Formula & Symmetry & System & Method & Remark & Result \\
\hline
MgGeF6(1-11) surface & P-1, #2 & from the bulk band edges & ML-HSE & - & IP 12.06 eV \\
Sr2NiTiO6 & R-3, #148 & - & ML-r2SCAN+U & - & hole effective mass mh* 2.38 m0 \\
HfN on H-terminated diamond(110) & - & - & ML-r²SCAN & - & interfacial energy per unit area (γ_int) 0.43 J m-2 \\
monoclinic Ba3As14(001)/InSe(0001) (P63/mmc) stack & - & - & ML-r2SCAN+rVV10 & this method failed a lab check & work of separation W_sep 0.16 J m-2 \\
Ba2Sc4Te3S5 & Pm, #6 & - & ML-r2SCAN+rVV10, quasi-harmonic to first order & - & r2SCAN-calculated average linear thermal expansivity at T = 300 K 11.8 ×10⁻⁶ K⁻¹ \\
Sb3Hf/ZrO2 stack, interfacial oxygen 4.5 nm⁻² & - & - & ML-r²SCAN & a learned potential made the glass & rigid work of separation 3.21 J m-2 \\
hexagonal MoS2(0001)/orthorhombic Si2CN4(100) heterostructure & - & - & ML-r2SCAN+rVV10 with HSE06 band edges & - & hole barrier from MoS2 into Si2CN4 1.54 eV \\
NaLi5Co6V5SbO24 & P1, #1 & neutral O vacancy (Vac_O), O-rich & ML-GGA-PBEsol & - & E_f 3.07 eV \\
ZrTiSe4 (2L) & - & - & ML-r2SCAN+rVV10 & this method failed a lab check & ideal work of separation 0.310 J m-2 \\
CaHf6ZnIn11Rh & P4/mmm, #123 & - & ML-r2SCAN+rVV10 & - & predicted bandgap energy 0.00 eV \\
Ru3As2 & C2/m & - & ML-GGA-PBEsol & - & intrinsic resistivity at 300 K 63 uOhm cm \\
InAlAs2(110)–CuTe interface & - & - & ML-r²SCAN & - & interfacial energy per unit area (γ_int) 0.46 J m-2 \\
GaAs(001)–YGa2 interface & - & - & ML-r²SCAN & - & interfacial energy per unit area (γ_int) 0.20 J m-2 \\
crystalline W3ScN4/Al2O3 stack & - & - & ML-r²SCAN & a learned potential made the glass & rigid work of separation 1.48 J m-2 \\
CaSnO3/Ba0.5Ca0.5SnO3 interface, coherently strained to (001)-oriented GdScO3 & - & - & an ML model of a dielectric-dependent hybrid + SOC & this method failed a lab check & electron barrier from CaSnO3 into Ba0.5Ca0.5SnO3 -0.64 eV \\
rankinite (Ca3Si2O7) & - & Cr at the Si position (CrSi) & an ML model of the study of a defect (r2SCAN, against HSE06's band edges, with one trapped carrier's self-interaction removed) & further charges may be stable & ΔHf of the defect at EF = E_VBM + Eg/2 in its most favorable growth limit 0.85 eV \\